A fitted model's guesses for materials that may not exist (not first-principles results).

## Tl2ZrSe3 (P21/m)
ML-r2SCAN+rVV10 results
electron band mass: 0.96 m₀

## HgAg2GeS4 (No. 121), Hg_{Ag} defect
ML-r2SCAN with HSE06 band edges results
remark: further charges may be stable
donor level (+/0) above Ev: 1.17 eV

## single-layer GeS supported on MoSi2 (110)
ML-r2SCAN+rVV10 with HSE06 band edges results
remark: this method failed a lab check
electron Schottky barrier: 0.89 eV

## SnBa2SiAs4 (No. 82), Sn_{Si} defect, under the most favorable growth conditions for the defect
ML-r2SCAN+rVV10 with HSE06 band edges results
remark: further charges may be stable
formation energy (EF = Eg/2): 0.07 eV

## Ti11SrO20 (No. 2)
ML-r2SCAN+U and HSE06 results
static dielectric constant κ: 33.5

## Rh3Cu2Al9 (P63/mmc)
ML-r2SCAN results
rigidity modulus: 82 GPa

## a-Hf20S28Si37Te15
ML-r2SCAN+rVV10 results
remark: a learned potential made the glass
mass density: 5.25 g cm⁻³

## HfBi24SiO40 (No. 195)
ML-HSEsol results
heat of formation: -1.38 eV per atom